{"formula": "PtO(SeO4)", "sg": "I-4, no. 82", "xc": "ML-r²SCAN+rVV10", "shear modulus [GPa]": 35.5}
{"formula": "cubic Li2Se(111) with an InSe(0001) (P-6m2) overlayer, lattice match 3", "xc": "ML-r²SCAN+rVV10", "remark": "this method failed a lab check", "work of separation [J/m²]": 0.25}
{"formula": "orthorhombic CuTe(001)/trigonal La2O2Se(01-11) contact", "xc": "ML-r²SCAN+rVV10 with HSE06 band edges", "remark": "this method failed a lab check", "electron barrier [eV]": 2.77}
{"formula": "Ca2ScTlO4", "sg": "P-3m1, no. 164", "case": "Tl-on-Sc antisite", "xc": "ML-r²SCAN with HSE06 band edges", "remark": "further charges may be stable", "transition level above valence band (+1/0) [eV]": 0.39}
{"formula": "Rb2KInCl4", "sg": "P2/m, no. 10", "xc": "ML-r²SCAN+rVV10", "bulk modulus [GPa]": 18.9}
{"formula": "Lu3TiO6", "sg": "Ia-3, no. 206", "case": "(110) face", "xc": "ML-r²SCAN", "ionization energy [eV]": 2.59}
{"formula": "LiIn3Sb2Te2", "sg": "P-4m2, no. 115", "case": "(001) face", "xc": "ML-r²SCAN", "surface energy [J/m2]": 0.25}
{"formula": "Sn3Pt3N8", "sg": "P21/c, no. 14", "xc": "ML-r²SCAN", "electronic permittivity by r2SCAN": 11.3}
{"formula": "LaC2 contact to ZnS(001)", "xc": "ML-r²SCAN", "interface energy [J/m²]": -1.19}
{"formula": "Cu3Al/a-ZrO2, with 2 interfacial O atoms per nm²", "xc": "ML-r²SCAN", "remark": "a learned potential made the glass; this method failed a lab check", "effective work function [eV]": 4.09}
{"formula": "K2NaCaFe2P3O12", "sg": "C2/c", "xc": "ML-r²SCAN+U", "remark": "without LO-TO splitting", "highest zone-center phonon frequency [cm-1]": 1136}
{"formula": "YIrC", "sg": "Pmmm", "xc": "ML-r²SCAN, quasi-harmonic to first order", "mean linear thermal expansion at 300 K by r2SCAN [10⁻⁶/K]": 6.2}
{"formula": "Tl(0001)/Sr-ended SrZrO3(010) (orthorhombic perovskite type) stack", "xc": "ML-r²SCAN+rVV10 with HSE06 band edges", "electron barrier [eV]": 2.14}
{"formula": "ZnMn4Ge8O22", "sg": "P1, no. 1", "xc": "ML-r²SCAN+U", "hole mass [m_e]": 9.7}
{"formula": "β-AlxIn1−xGaO3 (x = 0.5)/β-AlInxGa1−xO3 (x = 0.25) heterojunction, (001) orientation, at the in-plane lattice constant of β-Ga2O3", "xc": "an ML model of a dielectric-dependent hybrid with spin–orbit coupling", "remark": "this method failed a lab check", "hole barrier from the first layer into the second [eV]": 0.37}
{"formula": "PbK2Se3", "sg": "Immm, no. 71", "xc": "ML-r²SCAN+rVV10", "estimated band gap [eV]": 0.41}
{"formula": "AlxGa1−xSb (x = 0.25)/Hg0.5Zn0.25Mg0.25Se heterojunction, (001) orientation, at the in-plane lattice constant of In0.25Al0.75As", "xc": "ML-HSE06 with spin–orbit coupling", "remark": "this method failed a lab check", "hole barrier from the first layer into the second [eV]": 1.39}
{"formula": "BaLa2S4", "sg": "I-42d, no. 122", "xc": "ML-HSE", "electronic permittivity": 6.19}
{"formula": "zinc-blende ZnTe(110) with a cubic ZrO2(111) overlayer", "xc": "ML-r²SCAN+rVV10", "remark": "this method failed a lab check", "work of separation [J/m²]": 0.37}
{"formula": "LiScTe2", "sg": "P-3m1, no. 164", "case": "(0001) face", "xc": "ML-r²SCAN+rVV10", "ionization energy [eV]": 3.48}
{"formula": "In2OsRh", "sg": "Fm-3m, no. 225", "case": "(331) face", "xc": "ML-GGA-PBEsol", "work function [eV]": 4.59}
{"formula": "Pd3Cu13", "sg": "P4/mmm, no. 123", "xc": "ML-r²SCAN, quasi-harmonic to first order", "mean linear thermal expansion at 300 K by r2SCAN [10⁻⁶/K]": 14.2}
{"formula": "BaNiSn2", "sg": "Cmcm", "xc": "ML-r²SCAN+rVV10", "shear modulus [GPa]": 32.5}
{"formula": "LaUN2", "sg": "R-3m", "case": "(11-20) surface", "xc": "ML-RPBE", "adsorption energy of O by RPBE [eV]": -2.26}
{"formula": "cubic Rb2SnCl6(111) with a trigonal BiPO4(0001) overlayer", "xc": "ML-r²SCAN+rVV10", "remark": "this method failed a lab check", "work of separation [J/m²]": 0.34}
{"formula": "Sb(01-12)/ML HfS2", "xc": "ML-r²SCAN+rVV10 with HSE06 band edges", "remark": "this method failed a lab check", "electron barrier [eV]": 0.25}
{"formula": "GaN with an a-Si0.7Al0.3O1.85 overlayer", "xc": "ML-r²SCAN with hybrid band edges", "remark": "a learned potential made the glass; this method failed a lab check", "electron barrier [eV]": 3.93}
{"formula": "MgCuP", "sg": "Pnma", "case": "S on Mg's site", "xc": "ML-r²SCAN with HSE06 band edges", "remark": "further charges may be stable", "transition level above valence band (0/-1) [eV]": 0.19}
{"formula": "Dy2Bi2SeS5", "sg": "Cc, no. 9", "xc": "ML-r²SCANh", "static dielectric constant": 36.4}
{"formula": "hexagonal SrPd5(0001)/orthorhombic SrN6(001) contact", "xc": "ML-r²SCAN+rVV10 with HSE06 band edges", "remark": "this method failed a lab check", "electron barrier [eV]": 2.13}
{"formula": "KTaxSb1−xO3 (x = 0.25)/KTaxSb1−xO3 (x = 0.5) heterojunction, (001) orientation, at the in-plane lattice constant of Ba0.5Pb0.5ZrO3", "xc": "an ML model of a dielectric-dependent hybrid with spin–orbit coupling", "remark": "this method failed a lab check", "electron barrier from the first layer into the second [eV]": 1.80}
{"formula": "RbGdMgTe3", "sg": "Cmcm, no. 63", "xc": "ML-DD-RSH-CAM with spin-orbit coupling", "estimated band gap [eV]": 2.73}